Values estimated by a neural network for known or invented materials (not first-principles results)

ML-DFT-r2SCAN run on rhombohedral Sc₄Ni₂IrAu(101̄7) (#166) finished: E_surf = 1.51 J/m2
ML-DFT-HSE06 run on orthorhombic NH₄MnF₃(100) (#62), from the bulk band edges finished: ionization potential = 6.38 eV
ML-DFT-r2SCAN run on tetragonal Ag₂CoGeSe₄(001) (#121), from the bulk band edges finished: ionization potential = 4.93 eV
ML-DFT-r2SCAN run on hexagonal Zr₂Fe₃Si(0001) (#194) finished: work function = 3.32 eV